# Machine-learning estimates (not calculations)

ML-HSE06 run on TaH4BeF3 (P2_1/c) finished: electronic polarisability = 8 Å³ per formula unit